At the ML-r²SCAN level, Li4Sr3Ge2As6 in #12 shows a vibrational free energy (298 K) of -21 meV/atom. At the ML-r2SCAN+U level, Sr5Zn5Ga6Cl2O24 in #173 shows a vibrational free energy (298 K) of 30 meV/atom. According to ML-r2SCAN+U, AlGaFeCl6 in #149 has a vibrational free energy (298 K) of -27 meV/atom. According to ML-r2SCAN+U, La2NiO3F2 in #48 has a vibrational free energy (298 K) of 12 meV/atom. According to ML-r²SCAN, TlCu7Ge8O8N8 in #8 has a vibrational free energy (298 K) of 35 meV/atom. At the ML-r2SCAN+rVV10 level, TlPPo2 in R-3m shows a vibrational free energy (298 K) of -81 meV/atom. According to ML-r²SCAN, Ti6ON in #163 has a vibrational free energy (298 K) of 29 meV/atom. According to ML-r²SCAN, Zr4As3 in #40 has a vibrational free energy (298 K) of -19 meV/atom.